# Estimates from a network trained on simulations

ML-r²SCAN with HSE06's shift run on amorphous La43W29Ge17Si11 oxide (remark: a learned potential made the glass; this method failed a lab check) finished: estimated E_g (Tauc) = 4.59 eV
ML-r²SCAN with HSE06's shift run on a-Al0.58Sr0.42O1.29 (remark: a learned potential made the glass; this method failed a lab check) finished: estimated E_g (Tauc) = 5.04 eV